# Machine-learning estimates for materials that may not exist

ML-r2SCAN on a learned potential's paths run on SrTi2O5 in Pnma, Sr migration by the vacancy mechanism, charge: 2, path: the easiest finished: migration barrier = 2.3 eV
ML-HSE06 on a learned potential's paths run on VAs4 in C2/c, As migration by the vacancy mechanism, path: the easiest finished: migration barrier = 0.5 eV
ML-r2SCAN on a learned potential's paths run on NdCo2B2 in I4/mmm, boron vacancy (V_B) diffusion, path: the easiest finished: migration barrier = 3.9 eV
ML-HSE06 on a learned potential's paths run on ordered TbAs0.875Sb0.125 in F-43m, terbium vacancy (V_Tb) diffusion, ion charge: 3, path: the easiest finished: migration barrier = 2.4 eV
ML-HSE06 on a learned potential's paths run on MgMn3O7 in R-3, magnesium vacancy (V_Mg) diffusion, ion charge: 3, path: the easiest finished: migration barrier = 1.4 eV
ML-HSE06 on a learned potential's paths run on Mo2O4(P2O7) in Cc, oxygen vacancy (V_O) diffusion, ion charge: 2, path: the easiest finished: migration barrier = 0.9 eV
ML-r2SCAN on a learned potential's paths run on Lu2Bi4MoO12 in P2/m, oxygen vacancy (V_O) diffusion, ion charge: -2, path: the easiest finished: migration barrier = 0.7 eV
ML-r2SCAN+rVV10 on a learned potential's paths run on C7H9NO3 in P212121, H_i migration, ion charge: 2, path: the easiest finished: migration barrier = 0.5 eV
ML-HSE06 on a learned potential's paths run on BiScTe3 in P2/m, Te_i migration, path: the easiest finished: migration barrier = 0.3 eV
ML-r2SCAN on a learned potential's paths run on FeGa2Ge in P42nm, Ga migration by the vacancy mechanism, charge: 2, path: the easiest finished: migration barrier = 0.6 eV
ML-r2SCAN+rVV10 on a learned potential's paths run on ordered Ga0.75Al0.25As in P-43m, Al_i migration, ion charge: 3, path: the easiest finished: migration barrier = 1.0 eV
ML-r2SCAN on a learned potential's paths run on Mo3C2 in R-3m, carbon vacancy (V_C) diffusion, path: the easiest finished: migration barrier = 2.0 eV